Compound, Space group, Functional, m_e* (∥ ab) [m₀]
Pb2SeF2, "R-3m, #166", ML-r²SCAN+rVV10, 0.3
ScAl6TlTe11, "P-3m1, #164", ML-r²SCAN+rVV10, 0.9
Mg3In2S6, "R3, #146", ML-r2SCAN, 0.3
SrEuH2Br2, "P4mm, #99", ML-r2SCAN, 0.5
Ba2SCl2, "R-3m, #166", ML-r²SCAN+rVV10, 0.6
Rb2CO3, P63/mmc, ML-r2SCAN, 0.6
Bi2Te2S, "R-3m, #166", ML-r²SCAN+rVV10, 0.11
LaYRh6Br14, P3m1, ML-r²SCAN+rVV10, 4
Hg5Ge3H2F24, "R-3, #148", ML-r2SCAN, 0.6
Rb2Cd(TeO3)2, "R-3m, #166", ML-r2SCAN, 1.2
RbLaMgCl6, "P-31c, #163", ML-r²SCAN+rVV10, 43
Y3AgSnS7, "P63, #173", ML-r2SCAN, 1.5